Machine-learning estimates, not calculations

compound	theory	remark	result
orthorhombic Nb<sub>2</sub>C(201) on top of trigonal SrMg<sub>2</sub>N<sub>2</sub>(0001)	surrogate r2SCAN+rVV10	this method failed a lab check: work of separation	ideal work of separation (W<sub>sep</sub>) 2.6 J m⁻²
P-3m1 Ta2C(10-10) on P-3m1 PtSe2(0001)	surrogate r2SCAN+rVV10	-	ideal work of separation (W<sub>sep</sub>) 2.78 J m⁻²
TiAl(101) on RuO2(110) (rutile structure)	surrogate r2SCAN+rVV10	this method has passed no lab check, and failed one on pairs that react	separation work 4.63 J m⁻²
cubic PrN(100) on top of tetragonal CaHCl(001)	surrogate r2SCAN+rVV10	-	ideal work of separation (W<sub>sep</sub>) 0.51 J m⁻²